A fitted model's guesses (not calculations).

ML-r2SCAN+rVV10 predicts that R-3c NaNO3(11-20) on I4/mmm Sr4As2O(001) (remark: this method failed a lab check) has a work of separation of 0.6 J/m2. ML-r2SCAN+rVV10 predicts that Fm-3m K2PdCl6(111) on R-3m Bi2Te3(0001) (remark: this method failed a lab check) has a work of separation of 0.2 J/m2. ML-r2SCAN+rVV10 predicts that bct In(001) deposited on tetragonal SnO2(100) (remark: this method failed a lab check) has a work of separation of 0.9 J/m2. ML-r2SCAN+rVV10 gives cubic MgAg(100) deposited on cubic SrN2O6(100) (remark: this method failed a lab check) a work of separation of 3.0 J/m2. ML-r2SCAN+rVV10 gives hexagonal YSi2(10-11) deposited on monoclinic In2Ge2O7(010) (remark: this method failed a lab check) a work of separation of 1.7 J/m2. ML-r2SCAN+rVV10 predicts that tetragonal Zr2Ni(211) deposited on cubic MgAl2O4(100) (remark: this method failed a lab check) has a work of separation of 2.8 J/m2. ML-r2SCAN+rVV10 predicts that orthorhombic SrH2(100) deposited on tetragonal KInTe2(100) (remark: this method failed a lab check) has a work of separation of 0.5 J/m2. ML-r2SCAN+rVV10 gives R3m InSe(0001) on I4/mmm Y2BiO2(001) (remark: this method failed a lab check) a work of separation of 1.6 J/m2. ML-r2SCAN+rVV10 gives cubic pyrochlore Ca2Ta2O7(100) deposited on cubic BaS(100) (remark: this method failed a lab check) a work of separation of 0.9 J/m2. ML-r2SCAN+rVV10 gives hexagonal Tm(10-10) deposited on cubic LiBr(100) (remark: this method failed a lab check) a work of separation of 0.5 J/m2. ML-r2SCAN+rVV10 predicts that face-centered cubic Al(111) deposited on cubic Sc2O3(100) (remark: this method failed a lab check) has a work of separation of 1.2 J/m2. ML-r2SCAN+rVV10 gives trigonal CaCd2As2(10-11) deposited on cubic Si(110) (remark: this method failed a lab check) a work of separation of 1.1 J/m2. ML-r2SCAN+rVV10 predicts that cubic ScS(100) deposited on P-AuBr(001), lattice match 2 (remark: this method failed a lab check) has a work of separation of 0.4 J/m2. ML-r2SCAN+rVV10 predicts that cubic ZrRh3(100) deposited on trigonal SnS2(0001), lattice match 2 (remark: this method failed a lab check) has a work of separation of 3.1 J/m2. ML-r2SCAN+rVV10 gives tetragonal WSi2(001) deposited on orthorhombic Cr3C2(001) (remark: this method failed a lab check) a work of separation of 4.6 J/m2. ML-r2SCAN+rVV10 gives cubic PtSn2(110) deposited on hexagonal close-packed Os(10-10) (remark: this method failed a lab check) a work of separation of 3.2 J/m2. ML-r2SCAN+rVV10 gives P63/mmc Ru(10-10) on I4/mmm Ba4As2O(001) (remark: this method failed a lab check) a work of separation of 1.7 J/m2. ML-r2SCAN+rVV10 gives cubic ZnSe(110) deposited on orthorhombic SrH2(100), lattice match 2 (remark: this method failed a lab check) a work of separation of 1.0 J/m2. ML-r2SCAN+rVV10 predicts that tetragonal TbPO4(100) deposited on rhombohedral RbLuO2(0001) (remark: this method failed a lab check) has a work of separation of 0.2 J/m2. ML-r2SCAN+rVV10 predicts that NaCl-type LiI(100) deposited on rhombohedral InF3(01-12) (remark: this method failed a lab check) has a work of separation of 0.7 J/m2. ML-r2SCAN+rVV10 gives P-3m1 TiS2(0001) on P-3m1 BaMg2P2(10-11) (remark: this method failed a lab check) a work of separation of 0.6 J/m2. ML-r2SCAN+rVV10 gives hexagonal BaAgSb(0001) deposited on rhombohedral FeBO3(0001) (remark: this method failed a lab check) a work of separation of 1.4 J/m2. ML-r2SCAN+rVV10 predicts that cubic TiRu(100) deposited on cubic CaO(100) (remark: this method failed a lab check) has a work of separation of 1.4 J/m2. ML-r2SCAN+rVV10 gives tetragonal HgCdTe2(001) [zincblende (100)] deposited on antiferroelectric PbZrO3(001) (remark: this method failed a lab check) a work of separation of 0.5 J/m2.